Please note that all values here are machine-learned estimates of the indicated method's results, not actual calculations or measurements. Some random noise has been added.

The short answer is that the ML-HSE06 binding energy of the complex (neutral pair from neutral constituents, isolated defects minus complex) for the beryllium–chromium complex (BeGa–CrGa) in alpha-GaN is 1.2 eV.
The predicted minimum segregation energy (interface minus semiconductor interior, at the most favourable site) for the vanadium interstitial located at the Si(111)/Zr5Si3 boundary (remark: an idealized interface), using ML-r2SCAN, is -2.8 eV.
Checked the ML-r2SCAN relaxed separation energy per unit area for Zr-terminated ZrB2(0001) covered first with oxygen at an areal density of 13.2 nm^-2 and then with Ag(111) (remark: not checked against measurements) and got 0.4 J/m2.
For Zr on Si's site next to interstitial Au in zinc-blende SiGe (F-43m, an ordered alloy), the complex binding energy (energy released on pairing) for neutral defects expected from ML-HSE06 is 2.0 eV.
Evaluating the minimum segregation energy (interface minus semiconductor interior, at the most favourable site) for the Sc2Pt (relaxed from COD 2106085)/Si(001) interface with an extra tantalum atom between lattice sites (remark: an idealized interface) with ML-r2SCAN gives -2.3 eV.
The ML-r2SCAN+rVV10 value of the relaxed work of separation (impurity left on the energetically preferred surface) for the Mo(110)/Sr-terminated SrHfO3(101) stack with boron at an areal density of 4.5 nm^-2 between the layers (remark: this method failed a lab check: a work of adhesion's change between two substrates) is about 2.07 J/m2.
For a Pd interstitial neighboring a S interstitial in zinc-blende Si0.5Ge0.5 (an ordered alloy), the ML-HSE06 pairing energy (neutral defects, energy released on pairing) is about 0.50 eV.
The value we adopt for the ML-r2SCAN segregation energy (energy change on moving the dopant from inside the semiconductor to its most stable interface site) of the Ag_i defect at the interface between Sr and Si(110) (remark: an idealized interface) is about -3.2 eV.
The entry for an interface holding 1.2e15 atoms/cm² of nitrogen between Cu(001) and polar orthorhombic hafnia-structured HfO2(110) (remark: this method failed a lab check: a work of adhesion's change between two substrates) records the ML-r2SCAN+rVV10 work of separation (relaxed, with the impurity staying on whichever surface gives the lower energy) as about 0.4 J/m2.
